ML estimates for materials that may not exist (not calculations).

ML-DFT (r2SCAN) gives Zn₂OS [I4̄2d, #122] an electron band mass of 0.204 m₀.
ML-DFT (r2SCAN) predicts that Cr4Si3 [Pna21] has a compression modulus of 121 GPa.
ML-r²SCAN+rVV10 gives bilayer AlGeTe (remark: this method failed a lab check) a work of separation of 0.241 J/m2.
ML-HSE06 with spin-orbit coupling predicts that BaTm₁₀S₂₇ [P4̄2₁c, #114] (remark: 4f levels left out) has a predicted band gap Eg of 1.61 eV.
ML-DFT (r2SCAN) predicts that TaP glass (atomic ratio Ta:P = 85:15) (remark: a learned potential made the glass; the modulus is about 15% above a fully relaxed glass's) has a Young's modulus of 174 GPa.
ML-DFT (r2SCAN) gives LiY₃Nb₈B₂₄ [P6/mmm, #191] a direction-averaged coefficient of linear thermal expansion (CLTE) at 300 K of 6.0 ppm/°C.
ML-r²SCAN+rVV10 gives a neutral Ag vacancy in NaAgTe2 [P21/c] (Ag-rich) a formation energy E_f of 0.44 eV.
ML-hybrid DFT (HSE06) gives HfMn₂Nb₂Cu₂Hg₂S₁₀ [R3m, #160] a predicted band gap Eg of 1.08 eV.
ML-DFT (r2SCAN) predicts that RaCaGe7C8N2 [Imm2] has an isotopically pure average lattice thermal conductivity at 300 K (r2SCAN, BTE) of 11.5 W/m-K.
ML-r²SCAN+rVV10 gives the LaPt₂(111)/RuSi(110) interface (remark: this method failed a lab check) a work of separation of 3.38 J/m2.
ML-hybrid DFT (HSE06) gives PdSn64 [R-3m] a predicted band gap Eg of 0.13 eV.
ML-r²SCAN+U gives Sr2Mn3Zn4Ga3O15 [R3m] (at 300 K) a lattice thermal conductivity without isotope scattering of 3.3 W/m-K.